Rough figures, taken from calculations and perturbed at random

We ran approximate HSE06 on the interstitial Cu atom in charge state +2 in polar orthorhombic HfO2 (unpaired electrons: 1) and found that its diffusion barrier (along [0 0 1]) is 1.96 eV. When a complex of C at a site normally held by O and Ti at a site normally held by Hf at nearest-neighbour separation in HfZrO4 (Pc) (an ordered alloy) is calculated with approximate HSE06 (remark: the host may rearrange around C_O–Ti_Hf(+4); the host may rearrange around C_O(+4)), the energy gain upon C_O(+4) + Ti_Hf(0) → C_O–Ti_Hf(+4) is 0.96 eV. When an extra H atom between lattice sites and H at an interstitial site side by side in wurtzite ZnO is calculated with approximate HSE06, the binding energy for E_F pinned at the valence band's top is -0.44 eV. When the H_i-H_i pair in 2H-WSe2 is calculated with approximate HSE06, the binding energy (Fermi level at the conduction band's bottom) is 2.3 eV. When F on O's site next to a vacancy of O in Si2N2O (Cmc21) is calculated with approximate HSE06, the binding energy (positive if they attract) (F_O(+1) + v_O(0) → F_O–v_O(+1)) is 0.18 eV. When a complex of nitrogen at an oxygen site and a H_i interstitial in Cu2O (Pn-3m) is calculated with approximate HSE06 (remark: the host may rearrange around H_i(-1)), the Fermi-level-dependent binding energy at the conduction band's bottom is 0.06 eV. When In_i [+1] in GeO2 (P3121) (α-quartz) is calculated with approximate r2SCAN (remark: The lowest form's or the saddle's largest moves, in the smaller cell and then in HSE06, add up to over 0.8 Å, so HSE06's value is less sure), the migration enthalpy (along [0 0 1]) is 0.91 eV. We ran approximate HSE06 on substitutional As on the Te site in the first coordination shell of a vacancy on the Te sublattice in sphalerite-type CdTe (remark: the host may rearrange around As_Te–v_Te(-1)) and found that its pair binding energy at total charge -1 is 0.07 eV.